Output of a DFT surrogate

crystal, space group, case, functional, remark, result
Ba8Sb5I, "I-4, tetragonal", -, ML-r²SCAN+rVV10, -, hole mass 0.73 m_e
K6MnF12, "R-3, rhombohedral", -, ML-r²SCAN+U+rVV10, -, energy of formation -2.57 eV/atom
lithium thioindate, "I-42d, tetragonal", Hf on the In site, "an ML model of the study of a defect (r²SCAN+rVV10, against HSE06's band edges)", further charges may be stable, "defect's formation energy in mid-gap, under the growth that favours it 0.59 eV"
RbPtSi, "Cmce, orthorhombic", -, ML-r2SCAN, -, energy of formation -0.57 eV/atom
Mg3HgSe4, "Pmn2_1, orthorhombic", "H interstitial, under the most favorable growth conditions for the defect", ML-r²SCAN+rVV10 with HSE06 band edges, further charges may be stable, formation energy with Fermi level in mid gap 1.39 eV
K5Rb3Mo4O16, "P1, triclinic", "Fr on the Rb site, under the most favorable growth conditions for the defect", ML-r²SCAN with HSE06 band edges, further charges may be stable, formation energy with Fermi level in mid gap -0.09 eV
Ti4VNi2Cu, "P4/mmm, tetragonal", -, ML-r2SCAN, -, shear modulus 50 GPa
"Co–Ti–Si–B amorphous alloy (49 at.% Co, 27 at.% Ti, 7 at.% Si and 17 at.% B)", -, -, ML-r2SCAN, a learned potential made the glass; the modulus is about 15% above a fully relaxed glass's, Young's modulus 180 GPa